Estimated by a model fitted to DFT

With surrogate HSE06, we obtain for the Ag_Al-Ta_Al complex in θ-Al2O3 a binding energy (attraction positive) for Ag_Al(-1) + Ta_Al(+2) → Ag_Al–Ta_Al(+1) of 1.25 eV. Calculations on a missing O atom paired with a Hf atom at an interstitial site in monoclinic HfO2 [P21/c] with surrogate HSE06 yield a defect-pair binding energy for v_O(+1) + Hf_i(+2) → v_O–Hf_i(+3) of 1.05 eV. Calculations on the nearest-neighbour pair of the Cu-on-Ga substitution and interstitial Fe in wurtzite GaN with surrogate HSE06 yield a charge-neutral pair binding energy of 4.1 eV. Calculations on a nearest-neighbor pair of zirconium on the indium site and an Y_In substitution in c-In2O3 with ML-estimated HSE06 yield a binding energy (positive if they attract) (between neutral defects) of 0.07 eV. With ML-r2SCAN, we obtain for As substituting O and migrating via a O vacancy in the +1 charge state in ZrO2 (tetragonal) a hopping barrier for long-range diffusion of 2.08 eV. With ML-estimated HSE06, we obtain for a complex of an interstitial F atom and an interstitial vanadium atom in 4H-carborundum (remark: shallow levels aren't counted) a (+2/+1) double donor level above the valence band of 1.02 eV. Calculations on a complex of F substituting for C and Ga substituting for C in diamond with estimated HSE06 yield a binding energy for E_F pinned at the conduction band's bottom of 2.52 eV. With estimated HSE06, we obtain for the Cu_i-N_i pair in diamond cubic Si [Fd-3m] a fixed-charge binding energy for Cu_i(+1) + N_i(-1) → Cu_i–N_i(0) of 1.48 eV.